According to ML-HSE06, amorphous (Y2O3)0.566(Ta2O5)0.204(SiO2)0.23 (remark: a learned potential made the glass) has an estimated gap with tail states of 5.1 eV.
According to ML-r2SCAN, amorphous Si0.89Sr0.06Ta0.05O1.766N0.133 (remark: a learned potential made the glass) has an estimated gap with tail states of 3.5 eV.
At the ML-r2SCAN level, amorphous Sr55Si32Mg13 oxynitride with 31% N (remark: a learned potential made the glass) shows an estimated gap with tail states of 2.3 eV.
According to ML-HSE06, amorphous Si0.64Y0.36O1.067N0.502 (remark: a learned potential made the glass) has an estimated gap with tail states of 4.5 eV.
At the ML-HSE06 level, amorphous As26Sb8Se12S54 (remark: a learned potential made the glass) shows an estimated gap without tail states of 2.4 eV.
According to ML-r2SCAN+D3, amorphous Ga18S82 (remark: a learned potential made the glass) has an estimated gap without tail states of 1.7 eV.
At the ML-r2SCAN level, amorphous As89Ta11 oxide (remark: a learned potential made the glass) shows an estimated gap with tail states of 3.3 eV.
At the ML-HSE06 level, amorphous Si22As39Te12Se27 (remark: a learned potential made the glass) shows an estimated gap without tail states of 2.0 eV.
At the ML-r2SCAN+D3 level, amorphous Si7Sb33Te12Se48 (remark: a learned potential made the glass) shows an estimated gap without tail states of 1.5 eV.
According to ML-r2SCAN, amorphous (Al2O3)0.696(SiO2)0.261(La2O3)0.043 (remark: a learned potential made the glass) has an estimated gap with tail states of 4.2 eV.
According to ML-HSE06, amorphous (GeO2)0.75(Sc2O3)0.08(MgO)0.114(Al2O3)0.057 (remark: a learned potential made the glass) has an estimated gap with tail states of 4.7 eV.
According to ML-r2SCAN, amorphous (SiO2)0.913(Al2O3)0.087 (remark: a learned potential made the glass) has an estimated gap with tail states of 5.1 eV.